F10 K1 Sm3 (#225), (100) face, from the bulk band edges
functional: ML-HSE06
remark: 4f levels left out
IP: 9.09 eV

Ba3 Cr1 N6 Ni2 P3 Sc8 (#2), neutral Ba monovacancy, barium-rich environment
functional: ML-r2SCAN
E<sub>form</sub>: 2.32 eV

Se3 Si1 Zn2 (#9), Zn monovacancy
functional: ML-HSE06
remark: further charges may be stable
(-/0) CTL above the VBM: 0.50 eV

amorphous Al<sub>0.46</sub>Ba<sub>0.2</sub>Mg<sub>0.19</sub>Si<sub>0.15</sub>O<sub>x</sub>N<sub>y</sub> (N/(N+O) = 0.5)
functional: ML-r2SCAN
remark: a learned potential made the glass
static relative permittivity: 11.3